Learned estimates of DFT results (not calculations)

## Ca2AgV3Sn4 (P-4m2)
ML-r²SCAN results
plasma frequency: 1.8 eV

## Sc2NbAl5Ni2Os2 (I4/mmm)
ML-r²SCAN results
plasma frequency: 2.8 eV

## HfZr3Pd (I4mm)
ML-r²SCAN results
plasma frequency: 3.8 eV

## Gd4IrTe3 (P21/m)
ML-r²SCAN results
plasma frequency: 1.9 eV

## Sr2Pd3PtSi4 (P-4m2)
ML-r²SCAN results
plasma frequency: 4.9 eV

## BaLa2Ru (R-3m)
ML-r²SCAN results
plasma frequency: 2.3 eV

## Y3Co3Ga8 (Immm)
ML-r²SCAN results
plasma frequency: 2.4 eV

## Fe4CuZn4 (I4/mmm)
ML-r²SCAN results
plasma frequency: 6.0 eV

## YAl2Co3PdPt17 (I4/mmm)
ML-r²SCAN results
plasma frequency: 3.6 eV

## Y3Ga9CoNi (C2/m)
ML-r²SCAN results
plasma frequency: 3.5 eV

## Eu2O2Se (I4/mmm)
ML-r²SCAN results
plasma frequency: 1.5 eV

## Al5Cu4Ga (P4/mmm)
ML-r²SCAN results
plasma frequency: 6.8 eV

## La3Y4TiSn4Rh4 (Amm2)
ML-r²SCAN results
plasma frequency: 2.0 eV

## Zr2ThP (I41/amd)
ML-r2SCAN, from the Fermi surface results
mean plasma frequency: 3.1 eV

## K3Sb4Te9Se3 (I-43m)
ML-r2SCAN+rVV10 results
plasma frequency: 1.6 eV

## Y4FeGa (C2/c)
ML-r²SCAN results
plasma frequency: 1.7 eV